Learned estimates of DFT results for materials that may not exist.

Crystal & Symmetry & Functional & Remark & Result \\
\hline
C₁₀H₆Au₂ & P1̄ & ML-r2SCAN+rVV10 & - & splitting of the top two valence bands 0.493 eV \\
Ga₅Pt₃Ho₂ & Ibam & ML-r²SCAN & 4f moments left out & magnetization M 0.000 μB/atom \\